# Approximate values from a learned model for materials that may not exist

With ML-r²SCAN, we obtain for CuBe$_{2}$Ra$_{2}$O$_{5}$ (No. 62) a vibrational free energy F$_{vib}$ at T = 600 K of -61 meV per atom. With ML-r2SCAN+U, we obtain for Ni$_{2}$CaSO$_{6}$ (No. 146) a vibrational free energy F$_{vib}$ at T = 600 K of -19 meV per atom. Calculations on Ir$_{3}$GaO$_{8}$ (No. 71) with ML-r²SCAN yield a vibrational free energy F$_{vib}$ at T = 600 K of -18 meV per atom. Calculations on Al$_{8}$Mg$_{5}$ (No. 217) with ML-r²SCAN yield a vibrational free energy F$_{vib}$ at T = 600 K of -124 meV per atom. Calculations on Ce2NbSi3 (P1) with ML-r²SCAN yield a vibrational free energy F$_{vib}$ at T = 600 K of -134 meV per atom. Calculations on CuZn$_{3}$C$_{4}$O$_{12}$ (No. 5) with ML-r²SCAN yield a vibrational free energy F$_{vib}$ at T = 600 K of 8 meV per atom. Calculations on Zn$_{2}$OS (No. 115) with ML-r²SCAN yield a vibrational free energy F$_{vib}$ at T = 600 K of -100 meV per atom. With ML-r²SCAN, we obtain for NbDy$_{3}$O$_{7}$ (No. 20) a vibrational free energy F$_{vib}$ at T = 600 K of -68 meV per atom. With ML-r2SCAN+U, we obtain for barium manganese fluoride (No. 36) a vibrational free energy F$_{vib}$ at T = 600 K of -133 meV per atom. With ML-r²SCAN, we obtain for UTa$_{2}$FeB$_{5}$Ir$_{4}$ (No. 44) a vibrational free energy F$_{vib}$ at T = 600 K of -83 meV per atom. Calculations on TlZnCoHg4Se7 (P4mm) with ML-r²SCAN yield a vibrational free energy F$_{vib}$ at T = 600 K of -250 meV per atom. With ML-r²SCAN, we obtain for MoNbTe$_{4}$ (No. 6) a vibrational free energy F$_{vib}$ at T = 600 K of -181 meV per atom.